Read every value below as a machine-learned estimate of what the stated method would give, not as a calculation or measurement. Some random noise has been added.

The short answer is that the ML-HSE06 binding energy (positive if they attract) (between neutral defects) for the Fe–Sc complex (Fe_{i}–Sc_{Si}) in silicon is about 1.8 eV.
Estimated neutral-interstitial binding energy for Ge containing one silver atom in an interstitial position attached to the Al4V complex (ML-HSE06): 2.5 eV.
Note on the vacancy–Ge complex (V_Hf–Ge_Zr) in HfZrO4 (Pc, an ordered alloy): binding energy (positive if they attract) (between neutral defects) with ML-HSE06 is 0.18 eV.
The ML-HSE06 functional places the binding energy (positive if they attract) (between neutral defects) for a complex of a copper interstitial and a nitrogen interstitial in θ-alumina at 4.01 eV.
For reference, the ML-HSE06 association energy (positive = bound) for neutral pair from neutral constituents for silicon incorporated on the indium sublattice next to aluminum at an interstitial site in indium(III) phosphide is 0.43 eV.
The predicted dopant segregation energy (best interface site relative to the semiconductor interior, negative if the interface is preferred) for the EuSi2/Si(001) heterointerface hosting an extra zirconium atom between lattice sites (remark: an idealized interface), using ML-r2SCAN, is -2.5 eV.
Property: relaxed work of separation (cost per unit area of detaching the film, with the impurity on the more favourable face); system: the Cu(111)/orthorhombic perovskite-type LaGaO3(100) interface after the addition of 8.6e14 boron atoms per square centimetre (remark: not checked against measurements); ML-r2SCAN value: about 1.5 J/m².
